Read every value below as a machine-learned estimate of what the stated method would give, not as a calculation or measurement. Some random noise has been added.

The complex binding energy (sum of the two neutral formation energies minus that of the neutral pair) for a pair of adjacent defects in silicon comprising a single As atom replacing Si and a substitutional Te atom, according to ML-HSE06, is about 0.33 eV.
Applied to amorphous TiO2 on Si(001) with substitutional Se on the Si site at the interface (remark: an idealized interface; a learned potential made the glass), ML-r2SCAN gives the interfacial segregation energy (energy at the preferred interface site, taking the semiconductor interior as zero) as -0.9 eV.
The short answer is that the ML-HSE06 binding energy (separated minus paired, all defects neutral) for the nearest-neighbour configuration of a single B atom replacing Ti and interstitial Ti in tetragonal SrTiO3 is about 5.4 eV.
What does ML-HSE06 give for the full dissociation energy (cost of separating the cluster into a vacancy and individual dopants, all neutral) of a cluster of one As and three C substituted next to a vacancy in silicon? 3.45 eV.
With exchange and correlation described by ML-r2SCAN, the separation energy per unit area (after relaxation, impurity kept on the side that minimizes the energy) for Cu(001) bonded to SiO2(101) (α-cristobalite structure) with 6.1 atoms of P per square nanometre in between (remark: not checked against measurements) is 0.0 J/m2.
